According to ML-r²SCAN, amorphous Sb51Y49 oxynitride with 7% N (remark: a learned potential made the glass) has a predicted gap with tail states of 2.80 eV.

At the ML-HSE level, Ge$_{0.35}$As$_{0.16}$S$_{0.49}$ glass (remark: a learned potential made the glass) shows a predicted gap without tail states of 2.24 eV.

According to ML-HSE, amorphous Sb5As84Te11 (remark: a learned potential made the glass) has a predicted gap without tail states of 1.50 eV.

According to ML-HSE, amorphous Al46Mg37Te17 oxide (remark: a learned potential made the glass) has a predicted gap with tail states of 4.37 eV.

At the ML-HSE level, Ga$_{0.14}$Sb$_{0.1}$Te$_{0.76}$ glass (remark: a learned potential made the glass) shows a predicted gap without tail states of 1.22 eV.

According to ML-r²SCAN+D3, Si$_{0.07}$Te$_{0.75}$Se$_{0.04}$S$_{0.14}$ glass (remark: a learned potential made the glass) has a predicted gap without tail states of 1.01 eV.

According to ML-r²SCAN+D3, Ga$_{0.13}$Ge$_{0.21}$Te$_{0.66}$ glass (remark: a learned potential made the glass) has a predicted gap without tail states of 0.96 eV.

According to ML-HSE, amorphous Al50Ta47Ti3 oxide (remark: a learned potential made the glass) has a predicted gap with tail states of 4.76 eV.